Approximate values from a learned model for known or invented materials (not first-principles results).

Q: What does ML-HSE06 give for Rb2V3ZnPO12 in P21?
A: The predicted electronic band gap is 4.6 eV.

Task: estimate the ML-HSE06 result for C24H30Lu2O18P6 in P-1.
Answer: predicted electronic band gap 4.8 eV